| compound | space group | theory | remark | highest phonon wavenumber at q = 0 (without LO–TO splitting) [cm⁻¹] |
|---|---|---|---|---|
| monoclinic FrPbSb | C2/m, no. 12 | ML-r²SCAN | without LO-TO splitting | 149 |
| triclinic MgFeP₂O₇ | P-1, no. 2 | ML-r2SCAN+U | without LO-TO splitting | 1186 |
| trigonal Ba₃Ta₂VO₉ | P-3m1, no. 164 | ML-r2SCAN+U | without LO-TO splitting | 780 |
| monoclinic Na₄SrCaS₄ | P2₁/c, no. 14 | ML-r²SCAN | without LO-TO splitting | 287 |